Estimated by a model fitted to DFT

Task: estimate the ML-r2SCAN+rVV10 result for the P6<sub>3</sub>/mmc NbSe<sub>2</sub>(0001)/I4<sub>1</sub>md TaAs(101) interface.
Answer: work per unit area to separate the interface into two free surfaces 0.85 J/m²

Q: What does ML-r2SCAN+rVV10 give for Cmce Ga(111) on F-43m LiAlGe(110) (remark: this method failed a lab check: work of separation)?
A: The work per unit area to separate the interface into two free surfaces is 1.42 J/m².

Task: estimate the ML-r2SCAN+rVV10 result for P63/mmc Lu(0001) on Pnma IrSi(101).
Answer: work per unit area to separate the interface into two free surfaces 4.09 J/m²

Q: What does ML-r2SCAN+rVV10 give for the Fm-3m NiSi<sub>2</sub>(111)/P-62m Pd<sub>2</sub>Si(0001) interface?
A: The work per unit area to separate the interface into two free surfaces is 3.07 J/m².

Q: What does ML-r2SCAN+rVV10 give for P-6m2 NbN(10-11) on Fddd TiGe2(111)?
A: The work per unit area to separate the interface into two free surfaces is 2.96 J/m².

Q: What does ML-r2SCAN+rVV10 give for P-31m Ta2N(0001) on Pnnm In4Te3(010) (remark: this method failed a lab check: work of separation)?
A: The work per unit area to separate the interface into two free surfaces is 2.24 J/m².

Task: estimate the ML-r2SCAN+rVV10 result for Im-3m K(110) on C2/c BiVO4(010) (remark: this method failed a lab check: work of separation).
Answer: work per unit area to separate the interface into two free surfaces 1.15 J/m²

Task: estimate the ML-r2SCAN+rVV10 result for Im-3m Li(110) on Fm-3m TaN(100).
Answer: work per unit area to separate the interface into two free surfaces 1.66 J/m²

Task: estimate the ML-r2SCAN+rVV10 result for the I4/mmm In(101)/P-31m CdAs<sub>2</sub>O<sub>6</sub>(10-10) interface (remark: this method failed a lab check: work of separation).
Answer: work per unit area to separate the interface into two free surfaces 1.75 J/m²

Task: estimate the ML-r2SCAN+rVV10 result for Fm-3m PrH2(110) on Ia-3 La2O3(110) (remark: this method failed a lab check: work of separation).
Answer: work per unit area to separate the interface into two free surfaces 1.57 J/m²

Task: estimate the ML-r2SCAN+rVV10 result for the P6/mmm YCu<sub>5</sub>(10-10)/Fm-3m HgF<sub>2</sub>(111) interface (remark: this method failed a lab check: work of separation).
Answer: work per unit area to separate the interface into two free surfaces 4.76 J/m²

Task: estimate the ML-r2SCAN+rVV10 result for the I4<sub>1</sub>/amd Sn(100)/Fdd2 Sr<sub>3</sub>P<sub>4</sub>(110) interface (remark: this method failed a lab check: work of separation).
Answer: work per unit area to separate the interface into two free surfaces 0.76 J/m²